Rough figures, taken from calculations and perturbed at random

With approximate HSE06, we obtain for the As$_{\mathrm{N}}$-F$_{\mathrm{N}}$ complex in GaN a pair binding energy (energy cost of separating the pair) for neutral pair from neutral constituents of 1.06 eV.

Calculations on the Hf$_{\mathrm{Al}}$-Si$_{\mathrm{Al}}$ complex in alpha-Al$_2$O$_3$ (R-3c, No. 167) with approximate HSE06 yield a pair binding energy (energy cost of separating the pair) for neutral pair from neutral constituents of 3.41 eV.

With approximate HSE06, we obtain for the Ti$_{\mathrm{Si}}$-V$_{\mathrm{C}}$ complex in 4H-SiC (P6$_3$mc, No. 186) a pair binding energy (energy cost of separating the pair) for n-type limit, E$_F$ = E$_c$ of 2.76 eV.

Calculations on the Ta$_{\mathrm{Mo}}$-V$_{\mathrm{Mo}}$ complex in 2H-MoS$_2$ (P6$_3$/mmc, No. 194) with approximate HSE06 yield a pair binding energy (energy cost of separating the pair) for (Ta$_{\mathrm{Mo}}$-V$_{\mathrm{Mo}}$)$^{2-}$ formed from Ta$_{\mathrm{Mo}}^{-}$ + V$_{\mathrm{Mo}}^{-}$ of -0.14 eV.